Estimated by a model fitted to DFT

| Compound | Symmetry | Case | Functional | Migration barrier [eV] |
|---|---|---|---|---|
| Cu2O | Pn-3m | In migration by the interstitial mechanism, cuprite, charge +1 | ML-estimated r2SCAN meta-GGA | 0.4 |
| bixbyite Y₂O₃ | - | N interstitial migration, q = -1 | ML-predicted r2SCAN meta-GGA | 1.45 |
| monoclinic HfO₂ | - | N interstitial migration, q = +3 | ML-predicted HSE06 hybrid DFT | 1.87 |
| diamond-cubic C | - | migration of the Ca(C)–V(C) pair, q = 0 | surrogate r2SCAN meta-GGA | 9.05 |